# Output of a DFT surrogate for possibly hypothetical materials

crystal	space group	theory	result
orthorhombic intermetallic TaPdPt2	Pmmn	ML-r2SCAN	interband contribution to ε2 at 0.75 eV 24.4
tetragonal Na3InGa4Sb4As2	I4_1md	ML-r2SCAN	hole effective mass including the polaron correction 0.38 mₑ
orthorhombic Cs2SnP2 (cesium tin phosphide)	Ibam	ML-r2SCAN+rVV10	predicted ∂Eg/∂(ln V) -0.64 eV
I4/mcm Fe2B(001) on Pnma CaSc2O4(100), fit 3	-	ML-r2SCAN+rVV10	shortest film–substrate distance 1.79 Å
perovskite KMgH3(110)/α-AlH3(10-14) junction	-	ML-r2SCAN+rVV10 with HSE06 band edges	CBM of KMgH3 relative to AlH3 -0.56 eV
CdSe/AlSb interface, pseudomorphic on AlSb(001)	-	ML-HSE06 + spin-orbit coupling	predicted band gap of AlSb 1.57 eV
hexagonal intermetallic CaSc5Al2Ru4	P6_3/mmc	ML-r2SCAN	localized surface plasmon resonance quality factor −ε1/ε2 at 633 nm 0.05
MnRh2Zn6	C2/m	ML-PBEsol	Young's modulus 139 GPa
trigonal Ba2LaSe3 (barium lanthanum selenide)	P-3m1	ML-r2SCAN+rVV10	second-order elastic constant C33 76 GPa
tetragonal CsRa2GaHg2Te6	I4/mcm	ML-r2SCAN+rVV10 shifted to the HSE06 gap	real refractive index (589 nm) 3.40
BaPt2Ga5	Immm	ML-r2SCAN	transverse contraction ratio 0.259
MgAlPt2	Fm-3m	ML-r2SCAN	unscreened free-electron (Drude) plasma energy 7.99 eV
hexagonal Zr3Se3S	P6_3/m	ML-r2SCAN	lowest plasmon energy 19.0 eV
trigonal Cd3Te2Se	P3m1	ML-r2SCAN+rVV10 and r2SCAN	maximum clamped-film piezoelectric constant e31,f 0.151 C/m²
Si0.78125Ge0.21875/GaAs0.8125Sb0.1875 on Si0.0625Ge0.9375(110)	-	ML-HSE06 + spin-orbit coupling	predicted band gap of GaAs0.8125Sb0.1875 0.97 eV
tetragonal intermetallic CsNb2Al2	P4/mbm	ML-r2SCAN	(ρλ)_max (worst transport axis) 64 ×10⁻¹⁶ Ω m²